Machine-learning estimates, not calculations

1. Al5C3N (0001) on a RbHoSe2 (0001) substrate: estimated r²SCAN+rVV10 work of interfacial separation 0.21 J/m²
2. tetragonal PbTiO3 (100) on a TlBr (110) substrate: estimated r²SCAN+rVV10 work of interfacial separation 0.72 J/m²
3. PdCoO2 (01-12) on an orthorhombic BiVO4 (001) substrate: estimated r²SCAN+rVV10 (remark: this method failed a lab check: work of separation) work of interfacial separation 0.99 J/m²
4. CrB (021) on a SnNb2O6 (100) substrate: estimated r²SCAN+rVV10 (remark: this method failed a lab check: work of separation) work of interfacial separation 1.65 J/m²
5. t-HfO2 (101) on an Ac2O3 (0001) substrate: estimated r²SCAN+rVV10 work of interfacial separation 1.67 J/m²
6. Pnnm CaCl2(010) on P-3m1 SrZn2As2(10-11): estimated r²SCAN+rVV10 work of interfacial separation 0.39 J/m²
7. ZrIr3 (100) on a Sr2Nb2O7 (010) substrate: estimated r²SCAN+rVV10 (remark: this method failed a lab check: work of separation) work of interfacial separation 1.55 J/m²
8. LaRu2 (100) on a Ca3WO6 (010) substrate: estimated r²SCAN+rVV10 (remark: this method failed a lab check: work of separation) work of interfacial separation 1.75 J/m²
9. LaCu2 (10-11) on a Nb4AlC3 (0001) substrate: estimated r²SCAN+rVV10 work of interfacial separation 3.04 J/m²
10. R-3m Th3N4(0001) on Pn-3m SiC2N4(110): estimated r²SCAN+rVV10 work of interfacial separation 0.62 J/m²
11. Ag2F (01-11) on an AgAlO2 (10-10) substrate: estimated r²SCAN+rVV10 (remark: this method failed a lab check: work of separation) work of interfacial separation 1.11 J/m²
12. P4/n SrBr2(100) on Fm-3m Rb2PtCl6(111): estimated r²SCAN+rVV10 work of interfacial separation 0.36 J/m²
13. R-3m LaSb5O12(10-14) on Fd-3m Gd2Ti2O7(110): estimated r²SCAN+rVV10 work of interfacial separation 1.06 J/m²
14. Al(111) on B-ended W2B(001) (CuAl2 structure): estimated r²SCAN+rVV10 (remark: this method has passed no lab check, and failed one on pairs that react) work of separation (WoS) 2.97 J/m²
15. Im-3m Ta(110) on P63/mcm Sc5Ge3(10-10): estimated r²SCAN+rVV10 work of interfacial separation 3.86 J/m²
16. Pm-3m Ti3AlC(100) on Fm-3m Co2FeGa(111): estimated r²SCAN+rVV10 work of interfacial separation 4.51 J/m²
17. NiAl (110)/Ta-terminated TaN (10−11) (tungsten carbide type) interface: estimated r²SCAN+rVV10 (remark: this method has passed no lab check, and failed one on pairs that react) work of separation (WoS) 3.65 J/m²
18. Sr (0001) on a LiGa (111) substrate: estimated r²SCAN+rVV10 work of interfacial separation 1.15 J/m²
19. P-3m1 PdTe2(0001) on Pnma SrY2O4(001): estimated r²SCAN+rVV10 (remark: this method failed a lab check: work of separation) work of interfacial separation 0.61 J/m²
20. ScTaO4 (010) on a Ba2ZnSb2 (010) substrate: estimated r²SCAN+rVV10 work of interfacial separation 1.03 J/m²
21. CuZn(110) on Mo-ended Mo3Si(001) (A15 structure): estimated r²SCAN+rVV10 (remark: this method has passed no lab check, and failed one on pairs that react) work of separation (WoS) 3.09 J/m²
22. CoSi2 (111) on a BeSe (111)A substrate: estimated r²SCAN+rVV10 (remark: this method failed a lab check: work of separation) work of interfacial separation 1.15 J/m²
23. Pd2B (101) on a SnTe (110) substrate: estimated r²SCAN+rVV10 (remark: this method failed a lab check: work of separation) work of interfacial separation 1.33 J/m²
24. TiAl (101)/C40-structured NbSi2 (11−21) interface: estimated r²SCAN+rVV10 (remark: this method has passed no lab check, and failed one on pairs that react) work of separation (WoS) 3.58 J/m²
25. R-3m RbHoO2(10-11) on F-43m CdTe(110): estimated r²SCAN+rVV10 work of interfacial separation 0.64 J/m²
26. Re (0001) on a Ru2Si (010) substrate: estimated r²SCAN+rVV10 work of interfacial separation 5.28 J/m²
27. TiB2 (0001) on a MgCN2 (11-20) substrate: estimated r²SCAN+rVV10 (remark: this method failed a lab check: work of separation) work of interfacial separation 2.47 J/m²
28. YB2 (11-20) on a Pt2Ge3 (001) substrate: estimated r²SCAN+rVV10 work of interfacial separation 2.78 J/m²
29. NiTe2 (0001) on a Bi (01-12) substrate: estimated r²SCAN+rVV10 work of interfacial separation 0.54 J/m²
30. CrB4 (101) on a Cu3NbSe4 (110) substrate: estimated r²SCAN+rVV10 (remark: this method failed a lab check: work of separation) work of interfacial separation 1.18 J/m²
31. BaNbO3 (111) on an YCo5 (0001) substrate: estimated r²SCAN+rVV10 work of interfacial separation 3.32 J/m²
32. YPt2 (111) on a SrMg2Bi2 (0001) substrate: estimated r²SCAN+rVV10 (remark: this method failed a lab check: work of separation) work of interfacial separation 1.78 J/m²